Properties predicted by machine learning for real and hypothetical materials (not simulated directly):

At the ML-r²SCAN on a learned potential's paths level, Ge vacancy diffusion in orthorhombic Ge4Se9 (Pca2_1) (ion charge: 2, path: the easiest) shows an E_m of 0.99 eV. According to ML-r2SCAN meta-GGA, tetragonal FeIr2MgTiZr4 (P4mm) has a predicted band gap E_g of 0.00 eV. According to ML-r²SCAN with HSE06 band edges, the V_{Li} defect in monoclinic lithium hafnium fluoride Li3HfF7 (Cm) (in the growth environment that most promotes this defect) (remark: further charges may be stable) has an E_form (E_F at midgap) of -1.13 eV. At the ML-r2SCAN meta-GGA level, hexagonal barium platinum oxide BaPtO3 (P6_3cm) shows a predicted band gap E_g of 2.35 eV.